TlKS4O4Te3 in C2/m was studied in ML-DFT (r2SCAN), where its bulk modulus equals 17.5 GPa.